Predictions of a model fitted to DFT for real and hypothetical materials (not simulated directly).

Calculations on Sr2LaSc6InO14 (P31m, trigonal) with ML-r2SCAN yield a high-frequency dielectric constant of 4.2. With ML-r2SCAN+rVV10, we obtain for glassy Zr–Hf–Ta–O (13.4 at.% Zr, 9.6 at.% Hf, 8.9 at.% Ta and 68.2 at.% O) (remark: a learned potential made the glass) an E of 128 GPa. Calculations on a Sb vacancy in Cs2LiGe3Sb (P213, cubic) with ML-r2SCAN with HSE06 band edges (remark: further charges may be stable) yield an E(-1/0) - E_VBM of 1.2 eV. Calculations on amorphous Sn56La44 oxide with ML-r2SCAN+rVV10 (remark: a learned potential made the glass) yield a density of 6.4 g/cm3. Calculations on Sr2ZnSc(BO3)3 (Cm, monoclinic) with ML-r2SCAN yield an average electron effective mass of 0.7 mₑ. With ML-r2SCAN+rVV10, we obtain for glassy GeAsSbSe (atomic ratio Ge:As:Sb:Se = 25:21:21:33) (remark: a learned potential made the glass) a formation energy per atom of 0.0 eV/atom. With ML-r2SCAN with HSE06's shift, we obtain for glassy Ga–La–Y–O (24.4 at.% Ga, 8 at.% La, 7.6 at.% Y and 60 at.% O) (remark: a learned potential made the glass; this method failed a lab check) an estimated Tauc gap of 4.4 eV. Calculations on glassy SnGeSe (atomic ratio Sn:Ge:Se = 23:44:33) with ML-r2SCAN+rVV10 (remark: a learned potential made the glass) yield an E of 42 GPa.